Values estimated by a neural network for possibly hypothetical materials

With ML-r2SCAN shifted to the HSE06 gap, we obtain for ZnGeAsN in I2_12_12_1 an efficiency of an ideal solar cell 0.5 μm thick by direct absorption of 24.3 %.
With ML-r2SCAN+U shifted to the HSE06 gap, we obtain for Ru2CoBa3O9 in P-3m1 an efficiency of an ideal solar cell 0.5 μm thick by direct absorption of 14.2 %.
With ML-r2SCAN+U shifted to the HSE06 gap, we obtain for CuCeRb2Cs4F12 in P-1 an efficiency of an ideal solar cell 0.5 μm thick by direct absorption of 0.1 %.
With ML-r2SCAN shifted to the HSE06 gap with spin–orbit coupling, we obtain for SrAg2Ta2O7 in Immm an efficiency of an ideal solar cell 0.5 μm thick by direct absorption of 4.0 %.
Calculations on PdRb2Cl2F2 in P2_12_12_1 with ML-r2SCAN+rVV10 shifted to the HSE06 gap yield an efficiency of an ideal solar cell 0.5 μm thick by direct absorption of 0.4 %.
Calculations on AuRbSe2 in P4/mbm with ML-r2SCAN+rVV10 shifted to the HSE06 gap yield an efficiency of an ideal solar cell 0.5 μm thick by direct absorption of 14.2 %.
With ML-r2SCAN shifted to the HSE06 gap, we obtain for ScLu3Ba4Cl4O8 in P-1 an efficiency of an ideal solar cell 0.5 μm thick by direct absorption of 0.0 %.
Calculations on Sc2SnSe5 in P2/c with ML-r2SCAN+rVV10 shifted to the HSE06 gap yield an efficiency of an ideal solar cell 0.5 μm thick by direct absorption of 20.7 %.